Predictions of a model fitted to DFT for possibly hypothetical materials

Within ML-r2SCAN+rVV10, a (20-1) slab of Bi<sub>3</sub>ScSn<sub>2</sub>Se<sub>8</sub> (C2/m, No. 12) is found to have an IP of 4.79 eV.
MoCaCrO6 (P4_2nm, No. 102) (300 K) was studied in ML-r2SCAN+U, where its monoisotopic lattice thermal conductivity equals 3.8 W/m·K.
Within ML-r2SCAN+rVV10 with HSE06 band edges, Al(001) on PbWO4(101) (scheelite structure) is found to have an E<sub>c</sub> − E<sub>F</sub> at the interface of 1.41 eV.
AgRh(NbO<sub>4</sub>)<sub>2</sub> (P-1, No. 2) was studied in ML-r²SCAN (remark: without LO-TO splitting), where its highest-frequency Γ mode without LO–TO splitting equals 824 cm-1.